Estimates, from a fitted model

Columns: ML-estimated band gap [electron volts]; ML-estimated linear coefficient of thermal expansion [10⁻⁶/K]; ML-estimated formation enthalpy [eV/atom]
CeAgS2 (space group Pnma), 1.7, 13.1, -1.60
VCl0.25N0.75O, 1.4, 11.2, -1.72
K2Zn2Ga2Te3S3, 2.2, 20.3, -0.93
Cs2Mg0.06Zn0.94Ge3Te8, 1.1, 21.9, -0.48
Ti4Se9Pb2Br2, 0.75, 16.5, -1.05
As2Be3 (space group Ia-3, #206), 1.3, 10.3, -0.28
YAg0.98Cu0.02ZrS4, 1.8, 7.8, -1.65
Rb1.97Ag0.03ZrF6, 7.3, 27.8, -3.64
Sr3As3ClO10, 4.9, 13.7, -2.38
NdNaAs4O12, 4.6, 9.4, -1.96
Tl2SnAs2O6, 2.9, 18.6, -1.35
Bi4Sr3S9, 1.1, 16.6, -1.10
InDy3S6, 2.1, 11.7, -1.93
C2Cu3N4Cl2, 3.4, 19.4, 0.09
EuH1.9F0.1 (space group Pnma, #62), 1.8, 19.8, -0.86
ScNaK2I6, 2.8, 33.3, -1.54
TaMgO3, 1.4, 7.5, -3.02
Ag3In3Na2S7, 2.1, 16.8, -0.70
Pb0.84Cd0.16I2, 2.5, 28.9, -0.60
La2Cr3O12, 2.7, 10.1, -2.44
CuKCs3Sb2Cl12, 1.4, 31.3, -1.53
Sr0.8Ca0.2Cl2, 7.2, 25.5, -2.83
Al0.94In0.06Se, 2.4, 12.8, -0.90
Zn0.9Mo0.1S, 3.0, 7.2, -0.96